Estimates, from a fitted model

For each compound: ML-estimated fundamental band gap [electron volts]; ML-estimated Debye temperature θ_D [kelvin]; ML-estimated Youngs modulus [gigapascals]; ML-estimated average volume per atom [Å³]; ML-estimated thermal conductivity [W/(m K)]
ZrBaS0.41Se2.59: 1.3 229 72 27 0.88
K2ZnSnSe4: 2.3 183 31.8 27 0.91
Na2Ca2Hf2Ge5O17: 5.2 393 95 13.5 2.08
HgGa2O4: 3.0 327 130 11.9 4.25
FePSe: 0.29 583 284 14.7 12.6
Ti0.03Ge0.97: 0.63 335 99 22 8.2
Eu2Si2Tc2O11: 1.9 465 175 12.0 5.2
Sc0.22Ga0.78N: 3.6 585 227 12.0 16.5
SrV1.2Ru1.8O7: 1.1 360 99 13.1 2.57
Bi1.62Sb0.38Te2S: 0.26 173 48.9 31 0.76
SiAg2Hg3Ge2S10: 2.3 197 44.5 23 0.428
Zn2HgGeS4: 2.5 257 65 22 1.20
K3Fe3Te11: 0.61 154 25.5 32 1.15
Cu10Fe2Sb3.3As0.7S13: 1.1 261 62 18.8 1.17
LiMgTiAg3S5: 1.7 245 48.8 20 0.57
V4SiS8: 0.47 399 109 17.2 2.15
V0.4ZnGe1.6FeO6: 2.5 455 128 11.7 2.85
Tl2SrCr2O8: 2.2 260 60 15.8 1.80
SiB6N: 2.6 1175 403 8.4 37.2
K0.9Cs0.1SbP2S6: 2.8 203 25.2 25 0.97
Al0.64In0.13Ga0.23Sb0.6N0.4: 0.66 322 93 21 3.29
Sr2TaInS6: 1.7 265 73 23 0.93
Cd3S2: 1.3 200 49.9 24 1.19
Cs2Ga2SnS6: 2.9 186 29.9 29 0.86
Lu2Se3: 2.4 216 74 27 3.08
Rb2ZnGeS4 [I-4, no. 82]: 3.4 215 31.5 27 1.21
Li2TiDyTaO7: 3.6 485 186 11.1 1.75
CuGa0.2Cr0.8O2: 3.0 455 153 10.9 3.71
CaMnBi: 0.23 204 61 27 3.09
Ba2MgCrO6: 1.6 444 158 13.3 3.30
Cr7Te3O21: 2.4 656 293 10.2 18.0
SeCuAl: 1.6 255 66 18.2 9.1